Predictions of a model fitted to DFT for possibly hypothetical materials (not calculations):

Calculations on the (010) surface of Y2FeCrO6 (P21/c) with ML-r²SCAN+U yield a height of occupied surface states above the valence-band maximum (VBM) of 0.277 eV. Calculations on a (1-10)-oriented Y2GaS5 surface (P1, No. 1) with ML-r²SCAN+rVV10 yield a height of occupied surface states above the valence-band maximum (VBM) of 0.263 eV. With ML-r²SCAN+U, we obtain for the (100) surface of Mn2SiO4 (Pnma) a height of occupied surface states above the valence-band maximum (VBM) of 0.236 eV. Calculations on a (112)-oriented ScZr2F11 surface (Ibam, No. 72) with ML-r2SCAN meta-GGA yield a height of occupied surface states above the valence-band maximum (VBM) of 1.14 eV. Calculations on the (010) surface plane of strontium aluminate (SrAl2O4) (Pna2_1, No. 33) with ML-r2SCAN meta-GGA yield a height of occupied surface states above the valence-band maximum (VBM) of 1.08 eV. Calculations on a (001)-oriented Sc2WO6 surface (P2_12_12_1, No. 19) with ML-r2SCAN meta-GGA yield a height of occupied surface states above the valence-band maximum (VBM) of 0.442 eV. Calculations on a (134)-oriented BaTa2Se4 surface (Pmm2, No. 25) with ML-r²SCAN+rVV10 yield a height of occupied surface states above the valence-band maximum (VBM) of 0.202 eV. Calculations on a (100)-oriented Mn2VSbO6 surface (Pnma, No. 62) with ML-r²SCAN+U yield a height of occupied surface states above the valence-band maximum (VBM) of 0.298 eV. Calculations on a (111)-oriented Sr2ZnMoO6 surface (Fm-3m, No. 225) with ML-r2SCAN meta-GGA yield a height of occupied surface states above the valence-band maximum (VBM) of 0.159 eV. With ML-r2SCAN meta-GGA, we obtain for a (11-1)-oriented ordered W0.5Mo0.5O3 surface (P1, No. 1) a height of occupied surface states above the valence-band maximum (VBM) of 0.328 eV. Calculations on a (103)-oriented Ba3La2O6 surface (I4/mmm, No. 139) with ML-r2SCAN meta-GGA yield a height of occupied surface states above the valence-band maximum (VBM) of 0.200 eV. Calculations on a (010)-oriented Bi2Fe2O5 surface (Pna2_1, No. 33) with ML-r²SCAN+U yield a height of occupied surface states above the valence-band maximum (VBM) of 0.225 eV.